tetragonal silver tetrathiotungstate (I-42m), temperature: 300 by ML-r2SCAN+rVV10 → direction-averaged phonon thermal conductivity of the isotopically pure crystal at room temperature from the Boltzmann transport equation with r2SCAN 1.86 W m-1 K-1
Cs3KPd2H6 (P-3m1) by ML-r2SCAN+rVV10 → formation energy from the elements -0.30 eV atom⁻¹
monoclinic YFO (C2/m), migration of the Y vacancy, ion charge: 2, path: the easiest by ML-r2SCAN+U on a learned potential's paths → barrier height for migration 2.51 eV
orthorhombic Sr8Ca3Hf4MgO20 (Immm), (100)-oriented surface, from the bulk band edges by ML-r²SCAN → IP 4.77 eV
Fe6Si5 (C2/m), (023) surface by ML-BEEF-vdW, on RPBE's structures → adsorption energy ΔE_ads of OH calculated with the BEEF-vdW functional -0.72 eV
rhombohedral CuGePS (R3m), Ac incorporated on the S sublattice (Ac_S), at the allowed chemical potentials that minimize its formation energy by ML-r2SCAN with HSE06 band edges (remark: further charges may be stable) → defect formation energy at mid-gap 3.87 eV
NaCl-type NaH(100) covered by cubic AlP(100) by ML-r2SCAN+rVV10 with HSE06 band edges → valence band offset of AlP with respect to NaH 1.74 eV
film of RuZn3 on AlGaN2(000-1) by ML-r2SCAN with HSE06 band edges (remark: this method failed a lab check) → electron injection barrier 2.55 eV